Estimates, from a fitted model

Table. ML-estimated atomic volume [Å³].
Be2O7Pr2Si is 11.43
CuDy3S7Si is 19.89
HMoO7ScSe is 13.32
CdCl2H20N2O12P2 is 9.74
CoHO9V2Zn2 (space group No. 11) is 11.24
TmAgBi2 is 25.4
K5LiB2O4 is 18.59
Tutton salt H12K2MgO14Se2 is 11.16
Br6K4Pb (space group No. 167) is 35.0
Dy3ZnSb (space group Pm-3m) is 26.6
BiF8I is 16.12
Ca2Ge3HNaO9 is 12.83
CuNaP3S9 is 23.1
AgNNbO9Ta3 is 11.47
C3HgKN3Se3 is 22.6
Cs2As2Se9Ge (space group P21) is 31.3
AgPdScSe3 (space group No. 19) is 21.1
B3CsNa2O2W is 15.95
LaH2CS3Cl3 is 21.2
Ca3Ho2Cu9P7 is 16.15
F6NaSnTl is 16.22
RbSc2CuS4 is 20.9
KLi2P is 21.4
C5Cl7CdO7 is 19.71